Surrogate-model predictions

SnO in P4/nmm, Br migration by the interstitial mechanism, tetragonal, charge +1 by estimated r2SCAN => migration barrier 0.84 eV
rutile TiO₂ in P4₂/mnm, tetragonal, As_Ti-Al_Ti associate by ML-HSE06 => binding energy of the complex (positive = bound) for (Al_Ti-As_Ti)²⁺ from Al_Ti¹⁺ + As_Ti¹⁺ 0.17 eV
monoclinic HfO₂, Si_Hf-Se_O associate by surrogate HSE06 (remark: shallow levels aren't counted) => (2+/4+) transition level above the valence band 1.63 eV
beta-Ga₂O₃ in C2/m, monoclinic, Oᵢ-Li_Ga associate by estimated HSE06 => binding energy of the complex (positive = bound) for (Li_Ga-Oᵢ)¹⁺ from Li_Ga⁰ + Oᵢ¹⁺ 1.89 eV
4H-SiC in P63mc, Fe on C's site next to S on C's site by estimated HSE06 (remark: shallow levels aren't counted) => (0/1+) donor level above the valence band 2.19 eV
alpha-GaN, Y_Ga-C_N associate by estimated HSE06 (remark: shallow levels aren't counted) => (3+/5+) transition level above the valence band 0.03 eV
cubic CaF₂ in Fm-3m, cubic, Si_F-C_F associate by ML-HSE06 (remark: shallow levels aren't counted) => (0/1+) donor level below the conduction band 4.37 eV
diamond cubic Si in Fd-3m, cubic, Pd_Si-Bi_Si associate by surrogate HSE06 => binding energy of the complex (positive = bound) for (Bi_Si-Pd_Si)¹⁺ from Bi_Si¹⁺ + Pd_Si⁰ 0.22 eV